Sn₅N₆ (P6₃/mcm), neutral N vacancy, N-rich by ML-r2SCAN meta-GGA => formation energy 0.42 eV